The following values are all machine-learning estimates of the named functional's results, rather than calculations or measurements. Some random noise has been added.

In the ML-predicted HSE06 description of the (Wᵢ–Liᵢ) defect complex in diamond cubic Si, the binding energy (positive if they attract) (between neutral defects) is 0.7 eV.
For ruthenium on a lattice site next to cadmium on a lattice site in diamond cubic elemental silicon, the binding energy of the complex for neutral pair from neutral constituents (isolated defects minus complex) expected from ML-predicted HSE06 is 0.20 eV.
With the ML-predicted HSE06 functional, the E_b (energy released on pairing) for neutral defects for substitutional Al complexed with substitutional In in diamond cubic elemental silicon (Fd3̄m, No. 227) works out to 0.12 eV.
The ML-predicted HSE06 interstitial-to-cluster binding energy for an extra Ru atom between lattice sites attached to the dopant-decorated vacancy B3V in diamond-cubic Ge (Fd-3m) (remark: all defects neutral) is 3.8 eV.
[ML-predicted HSE06] The association energy (positive = bound) for neutral defects for the Ti–vacancy pair in Si-I is 3.2 eV.
As for Ba on Si's site next to Zr on Si's site in diamond cubic Si (Fd-3m), the pair binding energy for neutral pair from neutral constituents (positive if bound) with ML-predicted HSE06 comes out at 2.7 eV.
Method: ML-predicted HSE06; property: E<sub>b</sub> for neutral defects (positive = bound); structure: the ruthenium–scandium complex (RuSi–ScSi) in zinc blende Si<sub>0.5</sub>Ge<sub>0.5</sub> (alloy in an ordered configuration); value: 0.4 eV.
Method: ML-predicted HSE06; property: binding energy (positive if they attract) (between neutral defects); structure: Nb_Si-Ba_Ge in zincblende Si₀.₅Ge₀.₅ (ordered alloy phase); value: about 3.3 eV.
The ML-predicted HSE06 value of the binding energy of the complex for neutral defects (positive if bound) for Cl on Ge's site next to interstitial Ti in diamond-cubic Ge (Fd-3m) is 2.31 eV.
What does ML-predicted HSE06 give for the binding energy (energy cost of separating the pair) for neutral pair from neutral constituents of Sn_Si–Feᵢ in diamond cubic Si? 0.1 eV.
The value we adopt for the ML-predicted HSE06 binding energy Eb (> 0 is attractive) for neutral pair from neutral constituents of the sodium interstitial adjacent to chromium replacing silicon in zinc blende Si0.5Ge0.5 (alloy with ordered site occupancy) is 1.2 eV.
When interstitial Mn next to interstitial Pd in diamond-cubic Ge (Fd-3m) is treated with ML-predicted HSE06, the E_bind (positive if bound) for neutral defects is about 0.97 eV.
